These calculated values have been blurred a little, so none is exact

Q: What does approximate HSE06 give for a single H interstitial paired with the H_i defect at nearest-neighbour distance in monoclinic HfO2?
A: The complex binding energy with E_F at the host's own trapped hole's level is -0.11 eV.

Q: What does approximate HSE06 give for B on Si's site next to interstitial H in diamond cubic Si?
A: The binding energy with pair and constituents neutral is 1.75 eV.

Task: estimate the approximate HSE06 result for the F_N-Ge_Ga pair in wurtzite GaN (P63mc).
Answer: complex binding energy with E_F at mid-gap -1.05 eV